Properties predicted by machine learning for possibly hypothetical materials (not simulated directly)

According to ML-r2SCAN meta-GGA, a (111)-oriented Co$_4$IrMn$_8$ surface (P4/mmm) has a surface energy γ of 2.26 J m-2. According to ML-r2SCAN with HSE06 band edges, Ta-site Mn in InTaO$_4$ (P2/c) (remark: further charges may be stable) has a charge-state transition level (-1/0) referenced to the VBM of 1.78 eV. According to ML-r2SCAN meta-GGA, a neutral N monovacancy in Pr$_3$Th$_4$N$_7$ (R3) (N-rich) has a formation enthalpy of 4.17 eV. At the ML-r2SCAN meta-GGA level, ScZn$_7$Fe$_{16}$Si$_8$ (Pm) shows a shear modulus μ of 70 GPa. According to ML-r2SCAN+rVV10 with HSE06 band edges, an Os(0001)/ThO$_2$(111) stack has a Schottky barrier to the conduction band of 2.70 eV. According to ML-r2SCAN+U, NaMnSbO$_4$ (P$\bar{3}$1m) (remark: without LO-TO splitting) has a highest phonon wavenumber at q = 0 (without LO–TO splitting) of 666 cm⁻¹. According to ML-r2SCAN+rVV10, amorphous In51Sb44Zn5 oxide (remark: a learned potential made the glass) has a Young's modulus (Y) of 103 GPa. At the ML-r2SCAN+rVV10 level, a-InGeSeS (atomic ratio In:Ge:Se:S = 19:44:11:26) (remark: a learned potential made the glass) shows a formation energy of -0.19 eV atom⁻¹.